{"formula": "YPdCuAu", "sg": "R3m", "xc": "ML-r2SCAN meta-GGA", "reflectivity at 650 nm [%]": 60}
{"formula": "PmNi2Sc5", "sg": "Immm", "xc": "ML-r2SCAN meta-GGA", "reflectivity at 650 nm [%]": 52}
{"formula": "AgPSe", "sg": "Pnma", "xc": "ML-r2SCAN meta-GGA", "reflectivity at 650 nm [%]": 31}
{"formula": "La4Rh7Ga6", "sg": "Im-3m", "xc": "ML-r2SCAN meta-GGA", "reflectivity at 650 nm [%]": 53}
{"formula": "LuV6HgSe9", "sg": "C2/m", "xc": "ML-r2SCAN meta-GGA", "reflectivity at 650 nm [%]": 32}
{"formula": "Mg30Al3Ge2Au25", "sg": "P-1", "xc": "ML-r2SCAN meta-GGA", "reflectivity at 650 nm [%]": 79}
{"formula": "CaLa3Ni", "sg": "C2/m", "xc": "ML-r2SCAN meta-GGA", "reflectivity at 650 nm [%]": 61}
{"formula": "NiN2Se2", "sg": "C2/m", "xc": "ML-r2SCAN+rVV10", "reflectivity at 650 nm [%]": 42}
{"formula": "MgHf4Pd15", "sg": "P4/mmm", "xc": "ML-r2SCAN meta-GGA", "reflectivity at 650 nm [%]": 55}
{"formula": "Al6WRu5", "sg": "Immm", "xc": "ML-r2SCAN meta-GGA", "reflectivity at 650 nm [%]": 42}
{"formula": "Y6GeSe2S3", "sg": "P-4m2", "xc": "ML-r2SCAN meta-GGA", "reflectivity at 650 nm [%]": 28}
{"formula": "PrIrGa", "sg": "Pnma", "xc": "ML-r2SCAN meta-GGA", "reflectivity at 650 nm [%]": 52}
{"formula": "Ba5Zn3InIrAu2", "sg": "Pmmn", "xc": "ML-r2SCAN meta-GGA", "reflectivity at 650 nm [%]": 56}
{"formula": "Pr3Ag4Ga4", "sg": "Immm", "xc": "ML-r2SCAN meta-GGA", "reflectivity at 650 nm [%]": 52}
{"formula": "Y2Zn16Si", "sg": "R3m", "xc": "ML-r2SCAN meta-GGA", "reflectivity at 650 nm [%]": 60}
{"formula": "Zr3Mn2Pt", "sg": "P4/mmm", "xc": "ML-r2SCAN meta-GGA", "reflectivity at 650 nm [%]": 60}